Values estimated by a neural network for known or invented materials (not simulated directly).

amorphous Hf0.9Si0.1Te1.45N0.36 on monolayer WS2
functional: ML-r²SCAN with hybrid band edges
remark: a learned potential made the glass; this method failed a lab check
conduction-edge offset (Hf0.9Si0.1Te1.45N0.36 minus WS2): 1.13 eV

LiCrGeO4 (P4322)
functional: ML-hybrid DFT (HSE06)
predicted electronic band gap: 5.00 eV

PdSn3/AlGaAs2 (110)
functional: ML-DFT (r2SCAN)
specific interfacial energy: 0.69 J m⁻²

CoZr2Ge (Pmn21, orthorhombic)
functional: ML-PBEsol + SOC
room-temperature resistivity: 125 μΩ-cm

YPdAl6 (P4/mmm)
functional: ML-r²SCAN+rVV10
E_f: -0.48 eV per atom

AuReMn6 (P4/mmm, tetragonal), (001)-oriented surface
functional: ML-r²SCAN+rVV10
E_surf: 2.03 J m⁻²

Si0.6Mg0.4O0.64N0.64 glass
functional: ML-r²SCAN+rVV10
remark: a learned potential made the glass
mass density (ρ): 2.87 g/cm3

ZrAs/ZnO (000-1)
functional: ML-r²SCAN with HSE06 band edges
remark: this method failed a lab check
n-type barrier height: 0.06 eV